Estimated by a model fitted to DFT

ML-r2SCAN+rVV10 gives C2/m Nb6C5(11-1) on Fm-3m AcH2(110) a work of separation per unit area of 1.9 J/m2.
ML-r2SCAN+rVV10 gives NbSe2 (0001) on MoGe2 (100) a work of separation per unit area of 0.95 J/m2.
ML-r2SCAN+rVV10 predicts that I4/mmm Ca2ZnN2(001) on P42/mnm ZnF2(100) has a work of separation per unit area of 0.72 J/m2.
ML-r2SCAN+rVV10 gives NbSb2 (001) on InTaO4 (11-1) (remark: this method failed a lab check: work of separation) a work of separation per unit area of 1.71 J/m2.
ML-r2SCAN+rVV10 gives Fm-3m Ca(111) on P63/mmc Ru(10-10) a work of separation per unit area of 2.93 J/m2.
ML-r2SCAN+rVV10 gives Fe3Al (100) on cubic GaN (100) (remark: this method failed a lab check: work of separation) a work of separation per unit area of 4.51 J/m2.
ML-r2SCAN+rVV10 predicts that PrSF (001) on K2O (111) has a work of separation per unit area of 0.38 J/m2.
ML-r2SCAN+rVV10 gives PdGa (100) on In (110) a work of separation per unit area of 1.73 J/m2.
ML-r2SCAN+rVV10 gives Fm-3m VN(100) on Pnma SrZnO2(001) (remark: this method failed a lab check: work of separation) a work of separation per unit area of 1.61 J/m2.
ML-r2SCAN+rVV10 gives LaB6 (111) on LaPd3 (111) a work of separation per unit area of 2.81 J/m2.
ML-r2SCAN+rVV10 predicts that I4/m Ti5Se4(100) on Fm-3m CeO2(110) (remark: this method failed a lab check: work of separation) has a work of separation per unit area of 1.3 J/m2.
ML-r2SCAN+rVV10 predicts that ZrW2 (111) on NbTe2 (20-1) has a work of separation per unit area of 2.43 J/m2.
ML-r2SCAN+rVV10 predicts that LaGaO3 (001) on SrSnO3 (001) has a work of separation per unit area of 3.04 J/m2.
ML-r2SCAN+rVV10 gives TiC (100) on Mo3Si (100) a work of separation per unit area of 2.78 J/m2.
ML-r2SCAN+rVV10 predicts that Ca3WO6 (001) on InGaN2 (100) [wurtzite (11-20)] has a work of separation per unit area of 2.3 J/m2.
ML-r2SCAN+rVV10 predicts that Mo2B (211) on Fe (110) has a work of separation per unit area of 5.19 J/m2.
ML-r2SCAN+rVV10 predicts that Al (100) on Zr2Ni (110) has a work of separation per unit area of 3.24 J/m2.
ML-r2SCAN+rVV10 gives Fm-3m Co2MnSi(111) on R-3m NaHoS2(0001) (remark: this method failed a lab check: work of separation) a work of separation per unit area of 1.28 J/m2.
ML-r2SCAN+rVV10 predicts that Nb5B6 (010) on Na2Se (110) (remark: this method failed a lab check: work of separation) has a work of separation per unit area of 1.22 J/m2.
ML-r2SCAN+rVV10 predicts that Pt3Ge2 (001) on Cs2SnCl6 (111) (remark: this method failed a lab check: work of separation) has a work of separation per unit area of 0.3 J/m2.
ML-r2SCAN+rVV10 predicts that Bi2O2Te (101) on CdF2 (111) has a work of separation per unit area of 0.55 J/m2.
ML-r2SCAN+rVV10 gives Ir2P (100) on Ba2CaWO6 (110) (remark: this method failed a lab check: work of separation) a work of separation per unit area of 2.01 J/m2.
ML-r2SCAN+rVV10 gives Al (110) on TaP (001) a work of separation per unit area of 3.57 J/m2.
ML-r2SCAN+rVV10 gives P42/mnm GeO2(100) on Cmc21 BaZnF4(010) a work of separation per unit area of 0.83 J/m2.
ML-r2SCAN+rVV10 predicts that NbIr (110) on Fe3Al (110) has a work of separation per unit area of 4.78 J/m2.
ML-r2SCAN+rVV10 predicts that bcc W (110) on LaAsTe (101) (remark: this method failed a lab check: work of separation) has a work of separation per unit area of 1.92 J/m2.
ML-r2SCAN+rVV10 predicts that Sc2C (01-11) on Dy (0001) has a work of separation per unit area of 2.21 J/m2.
ML-r2SCAN+rVV10 gives WN (10-10) on PtF4 (100) (remark: this method failed a lab check: work of separation) a work of separation per unit area of 1.29 J/m2.
ML-r2SCAN+rVV10 gives SrTa2O6 (100) on CaZrO3 (001) a work of separation per unit area of 2.5 J/m2.
ML-r2SCAN+rVV10 gives Ag (100) on LuIr2 (110) a work of separation per unit area of 2.66 J/m2.
ML-r2SCAN+rVV10 predicts that TaSb2 (10-1) on Ir (111) has a work of separation per unit area of 2.6 J/m2.
ML-r2SCAN+rVV10 predicts that In (001) on WB (001) has a work of separation per unit area of 1.88 J/m2.